Within ML-r2SCAN+U on a learned potential's paths, V(Nd) migration in monoclinic NdYCo2O6 (P2_1/m, monoclinic) (ion charge: 3, path: the easiest) is found to have a migration barrier of 4.00 eV.
the junction between In0.5625Ga0.4375P0.25Sb0.75 and In0.25Ga0.75As0.5Sb0.5, strained to CdS0.5Se0.5 (110) was studied in ML-HSE06+SOC (remark: this method failed a lab check), where its electron barrier from the first layer into the second equals -0.23 eV.
YAu2Ir2In3 (Amm2) was studied in ML-DFT (r2SCAN), where its energy of formation equals -0.46 eV per atom.
Sr15La2Sc3As15 (C2/c) was studied in ML-hybrid DFT (HSE06), where its predicted band gap equals 1.39 eV.